Estimates, from a fitted model

For each compound: ML-estimated highest Γ-point phonon frequency [cm⁻¹]; ML-estimated volume per atom [Å³/atom]; ML-estimated Young's modulus [GPa]
K2AgBiCl6 = 280 29.3 21.2
InH4I3O11 = 1771 13.07 40.2
K2.8Cs1.2CdP2 = 344 38.5 20.0
TbCl3O12 = 1228 13.49 38.8
GaZnF5 = 642 11.83 97
Sn4Se3Te = 119 28.7 48.2
NiSbO2 = 621 13.42 117
ZrSnTe4 = 218 31.0 42.2